Estimates from a network trained on simulations for possibly hypothetical materials:

Calculations on the (010) facet of K3DyP2S8 (C2/c, No. 15) (from the bulk band edges) with ML-DFT-HSE06 (remark: 4f levels left out) yield an ionization energy of 5.1 eV.
With ML-DFT-HSE06, we obtain for the (102) facet of calcium zinc telluride (CaZnTe2) (I-42d, No. 122) (from the bulk band edges) an ionization energy of 5.7 eV.